Learned estimates of DFT results for materials that may not exist (not simulated directly)

ML-r2SCAN+rVV10 gives GeOS in P2₁/c a phonon free energy at 600 K of -81 meV per atom. ML-r2SCAN+U predicts that CoMn₂TeO₆ in R3 has a phonon free energy at 600 K of -48 meV per atom. ML-r2SCAN+U gives NiBa₂SeO₆ in R-3m a phonon free energy at 600 K of -69 meV per atom. ML-r2SCAN predicts that CrIr3 in Pm-3m has a phonon free energy at 600 K of -150 meV per atom.